Neural-network predictions for materials that may not exist.

According to ML-r²SCAN+U shifted to the HSE06 gap, Sr$_2$V$_3$O$_8$ in #12 has an optical absorption coefficient for vertical transitions at a wavelength of 589 nm of 0 per μm.
At the ML-r²SCAN shifted to the HSE06 gap level, AgTbAs$_2$O$_7$ in #5 shows an optical absorption coefficient for vertical transitions at a wavelength of 589 nm of 0 per μm.
At the ML-r²SCAN shifted to the HSE06 gap level, NaInF$_4$ in #14 shows an optical absorption coefficient for vertical transitions at a wavelength of 589 nm of 0 per μm.
At the ML-r²SCAN+rVV10 shifted to the HSE06 gap level, Fr$_2$ZnO$_2$ in #139 shows an optical absorption coefficient for vertical transitions at a wavelength of 589 nm of 0 per μm.